{"formula": "Sb2Sn2O7", "sg": "Fd-3m", "xc": "ML-HSE06+D3", "estimated E_g [eV]": 1.48}
{"formula": "AgSb7Te16F48", "sg": "P1, No. 1", "xc": "ML-HSE06", "estimated E_g [eV]": 0.97}
{"formula": "Ba3CuBi", "sg": "Pm-3m, No. 221", "xc": "ML-HSE06", "estimated E_g [eV]": 0.00}
{"formula": "K2Ba3Ta2W2O15", "sg": "P-3m1, No. 164", "xc": "ML-HSE06", "estimated E_g [eV]": 4.11}
{"formula": "CoSnWO6", "sg": "P-31c, No. 163", "xc": "ML-HSE06", "estimated E_g [eV]": 3.19}
{"formula": "K3VO4", "sg": "Pmn21", "xc": "ML-HSE06", "estimated E_g [eV]": 5.48}
{"formula": "Ba3MgZr3BeS11", "sg": "Cmcm, No. 63", "xc": "ML-HSE06", "estimated E_g [eV]": 1.64}
{"formula": "ordered Mg0.5Cd0.25Zn0.25S", "sg": "I-42m, No. 121", "xc": "ML-HSE06", "estimated E_g [eV]": 3.47}
{"formula": "NdBiTe", "sg": "Pnma", "xc": "ML-HSE06", "remark": "4f levels left out", "estimated E_g [eV]": 0.08}
{"formula": "LiIn(CN2)2", "sg": "Pbcn", "xc": "ML-DD-RSH-CAM with spin-orbit coupling", "estimated E_g [eV]": 5.39}
{"formula": "NpAlCu4MoI3O12", "sg": "P3, No. 143", "xc": "ML-HSE06", "estimated E_g [eV]": 0.82}
{"formula": "Zn2As3O8", "sg": "P43212, No. 96", "xc": "ML-HSE06", "estimated E_g [eV]": 4.44}
{"formula": "Nb3GeB4O12", "sg": "P21/c, No. 14", "xc": "ML-HSE06", "estimated E_g [eV]": 0.94}
{"formula": "magnesium gallium selenide", "sg": "P-42m, No. 111", "xc": "ML-DD-r2SCANH with spin-orbit coupling", "estimated E_g [eV]": 2.66}
{"formula": "Ba2MgSn6", "sg": "P-3m1", "xc": "ML-HSE06", "estimated E_g [eV]": 0.00}
{"formula": "LiCd2GaSe4", "sg": "I-42m, No. 121", "xc": "an ML model of an optimally tuned hybrid with spin-orbit coupling", "estimated E_g [eV]": 2.70}
{"formula": "ordered Na0.5Li0.5NdSeSO8", "sg": "I222, No. 23", "xc": "ML-HSE06", "remark": "4f levels left out", "estimated E_g [eV]": 6.11}
{"formula": "BaMg2MnS5", "sg": "I4/mcm, No. 140", "xc": "ML-G0W0 with spin-orbit coupling", "estimated E_g [eV]": 1.09}
{"formula": "La4N2F", "sg": "P-3m1, No. 164", "xc": "ML-HSE06", "estimated E_g [eV]": 0.00}
{"formula": "ordered Ca2Hg1.5Zn0.5InNaTe6", "sg": "C2/c, No. 15", "xc": "ML-HSE06", "estimated E_g [eV]": 1.62}
{"formula": "TcTi15Ge31Si16S", "sg": "P1, No. 1", "xc": "ML-HSE06", "estimated E_g [eV]": 0.00}
{"formula": "CuSb6As2Pd12", "sg": "P2/m, No. 10", "xc": "ML-HSE06", "estimated E_g [eV]": 0.00}
{"formula": "CrTe2MoO8", "sg": "R3c, No. 161", "xc": "ML-HSE06", "estimated E_g [eV]": 2.84}
{"formula": "C18H30Ag6N4O18Mo2", "sg": "P-1, No. 2", "xc": "ML-HSE06", "estimated E_g [eV]": 3.41}
{"formula": "In3SnSbS6", "sg": "Cc, No. 9", "xc": "ML-HSE06", "estimated E_g [eV]": 1.51}
{"formula": "InPdPtAu", "sg": "P4mm, No. 99", "xc": "ML-HSE06", "estimated E_g [eV]": 0.00}
{"formula": "CsCdUBr6", "sg": "P312, No. 149", "xc": "ML-HSE06", "estimated E_g [eV]": 2.49}
{"formula": "SrCaTbBiO6", "sg": "P-1, No. 2", "xc": "ML-HSE06", "remark": "4f levels left out", "estimated E_g [eV]": 3.75}
{"formula": "PmSmF6", "sg": "P321, No. 150", "xc": "ML-HSE06", "remark": "4f levels left out", "estimated E_g [eV]": 9.87}
{"formula": "KNaS", "sg": "Pnma, No. 62", "xc": "ML-HSE06", "estimated E_g [eV]": 3.65}
{"formula": "K2RbY3Cd3I18", "sg": "P1", "xc": "ML-HSE06", "estimated E_g [eV]": 3.65}
{"formula": "Cd9Sn2Te5S6", "sg": "Fm-3m, No. 225", "xc": "ML-HSE06", "estimated E_g [eV]": 0.38}